Estimates, from a fitted model

For each compound: ML-estimated volume modulus [GPa]; ML-estimated Debye temperature [K]; ML-estimated melting point T_m [kelvin]
VErEu2GeS8 = 55 262 1485
GdC2O2 = 92 357 1669
Zn3V2CaH2O10 = 87 426 1200
Co2La = 95 212 1274
Ti3Ce3Ba2Te6O26 = 76 351 1481
Nb0.89Mo0.11 = 179 272 2491
VScNb = 104 247 1655
SnCl4 = 8.1 135 290
B5.6Al0.4P = 176 1164 2317
SrCrSb3 [Pbcm] = 51 195 1110
cubic Tm4Rb3 [I-43d] = 12.7 112 861
CaGeP2 = 55 318 1313
CaGa2Si2 = 66 395 1132
magnesium monohydride = 43.4 564 869
RbCd(CrO2)3 = 141 428 1941
NaSbCo = 38.7 229 1019
F8S5Zr2 = 17.6 230 571
TiGeO4 = 215 675 1575
KNd2NaMo4O16 = 72 329 1378
GdCo0.7Ga0.3O3 = 178 443 1949
LaRbBi2 = 29.9 143 1261
Ho2Al4Si9Os6 = 185 398 1927
Eu3Ca2BSe4S5 = 50.0 220 1296
Pt3ZnO6 = 234 346 1519
CSeCl3 = 9.0 155 267
TlGe3Te3 = 23.9 151 668
CaGe2C2 = 76 385 1404
WMo3.6V0.4 = 268 428 2697
K2S4O13 = 14.9 255 504
Pt0.388Fe0.582S2 = 90 380 1282
molybdenum monoarsenide = 178 440 1929
Li2Ge2BeF8 = 26.0 302 612